ML-r2SCAN meta-GGA predicts that amorphous Co0.8Ta0.14Si0.06 (remark: a learned potential made the glass) has a volumetric mass density of 10.44 g/cm³.
ML-r2SCAN meta-GGA gives amorphous Ca0.71Ta0.15W0.14 (remark: a learned potential made the glass) a volumetric mass density of 3.65 g/cm³.
ML-r2SCAN meta-GGA gives amorphous Fe0.79Zr0.09B0.12 (remark: a learned potential made the glass) a volumetric mass density of 7.37 g/cm³.
ML-r²SCAN+rVV10 predicts that amorphous Si19Sb21In9Se51 (remark: a learned potential made the glass) has a volumetric mass density of 4.49 g/cm³.
ML-r²SCAN+rVV10 predicts that amorphous hafnium silicon aluminum oxynitride (Si/(Hf+Si+Al) = 0.19, Al/(Hf+Si+Al) = 0.12, N/(N+O) = 0.5) (remark: a learned potential made the glass) has a volumetric mass density of 8.19 g/cm³.
ML-r²SCAN+rVV10 predicts that amorphous Ta0.61Ga0.39O2.11 (remark: a learned potential made the glass) has a volumetric mass density of 6.71 g/cm³.
ML-r²SCAN+rVV10 predicts that amorphous In12Se74S14 (remark: a learned potential made the glass) has a volumetric mass density of 4.34 g/cm³.
ML-r²SCAN+rVV10 gives amorphous boron silicon aluminum oxynitride (Si/(B+Si+Al) = 0.34, Al/(B+Si+Al) = 0.32, N/(N+O) = 0.21) (remark: a learned potential made the glass) a volumetric mass density of 2.46 g/cm³.
ML-r²SCAN+rVV10 gives amorphous Si59La41 oxynitride with 53% N (remark: a learned potential made the glass) a volumetric mass density of 4.65 g/cm³.
ML-r²SCAN+rVV10 predicts that amorphous Mg53B43Ca4 oxynitride with 36% N (remark: a learned potential made the glass) has a volumetric mass density of 2.62 g/cm³.
ML-r2SCAN meta-GGA gives amorphous Fe0.84Ni0.11C0.05 (remark: a learned potential made the glass) a volumetric mass density of 7.70 g/cm³.
ML-r²SCAN+rVV10 predicts that amorphous hafnium silicon zirconium oxynitride (Si/(Hf+Si+Zr) = 0.1, Zr/(Hf+Si+Zr) = 0.05, N/(N+O) = 0.22) (remark: a learned potential made the glass) has a volumetric mass density of 8.92 g/cm³.
ML-r²SCAN+rVV10 predicts that amorphous zirconium hafnium oxynitride (Hf/(Zr+Hf) = 0.48, N/(N+O) = 0.11) (remark: a learned potential made the glass) has a volumetric mass density of 7.52 g/cm³.
ML-r²SCAN+rVV10 gives amorphous In0.09La0.06As0.47Se0.38 (remark: a learned potential made the glass) a volumetric mass density of 5.00 g/cm³.
ML-r²SCAN+rVV10 gives amorphous Sn0.43Ag0.15Te0.31S0.11 (remark: a learned potential made the glass) a volumetric mass density of 6.09 g/cm³.
ML-r²SCAN+rVV10 gives amorphous Ag0.21Se0.6S0.19 (remark: a learned potential made the glass) a volumetric mass density of 5.08 g/cm³.
ML-r²SCAN+rVV10 gives amorphous Bi0.48Ta0.29Lu0.23O1.79 (remark: a learned potential made the glass) a volumetric mass density of 8.64 g/cm³.
ML-r²SCAN+rVV10 gives amorphous Ta0.16S0.84 (remark: a learned potential made the glass) a volumetric mass density of 3.42 g/cm³.
ML-r2SCAN meta-GGA predicts that amorphous Fe0.3B0.15P0.07N0.48 (remark: a learned potential made the glass) has a volumetric mass density of 4.54 g/cm³.
ML-r²SCAN+rVV10 predicts that amorphous Si0.49B0.29Ge0.16Ca0.06O1.79 (remark: a learned potential made the glass) has a volumetric mass density of 2.47 g/cm³.
ML-r²SCAN+rVV10 predicts that amorphous In0.15Te0.69Se0.16 (remark: a learned potential made the glass) has a volumetric mass density of 5.67 g/cm³.
ML-r²SCAN+rVV10 predicts that amorphous Hf53Al28Ta19 oxide (remark: a learned potential made the glass) has a volumetric mass density of 7.84 g/cm³.
ML-r²SCAN+rVV10 gives amorphous silicon boron oxynitride (B/(Si+B) = 0.05, N/(N+O) = 0.5) (remark: a learned potential made the glass) a volumetric mass density of 2.68 g/cm³.
ML-r²SCAN+rVV10 predicts that amorphous Sb63Se37 (remark: a learned potential made the glass) has a volumetric mass density of 5.71 g/cm³.
ML-r²SCAN+rVV10 predicts that amorphous Mg0.54Si0.06Se0.14S0.26 (remark: a learned potential made the glass) has a volumetric mass density of 2.66 g/cm³.
ML-r²SCAN+rVV10 predicts that amorphous B71Pt29 oxide (remark: a learned potential made the glass) has a volumetric mass density of 4.02 g/cm³.
ML-r²SCAN+rVV10 predicts that amorphous B0.61Ga0.2Zn0.19O1.41 (remark: a learned potential made the glass) has a volumetric mass density of 3.27 g/cm³.
ML-r²SCAN+rVV10 predicts that amorphous Nb0.68Sn0.2W0.12O2.46 (remark: a learned potential made the glass) has a volumetric mass density of 4.70 g/cm³.
ML-r²SCAN+rVV10 predicts that amorphous silicon zirconium magnesium oxynitride (Zr/(Si+Zr+Mg) = 0.17, Mg/(Si+Zr+Mg) = 0.04, N/(N+O) = 0.36) (remark: a learned potential made the glass) has a volumetric mass density of 3.15 g/cm³.
ML-r²SCAN+rVV10 predicts that amorphous Ti58S25Se17 (remark: a learned potential made the glass) has a volumetric mass density of 4.61 g/cm³.
ML-r2SCAN meta-GGA predicts that amorphous Zr85P8Cu7 (remark: a learned potential made the glass) has a volumetric mass density of 6.52 g/cm³.
ML-r²SCAN+rVV10 gives amorphous Ti32Zr31Al21Sr16 oxynitride with 21% N (remark: a learned potential made the glass) a volumetric mass density of 4.43 g/cm³.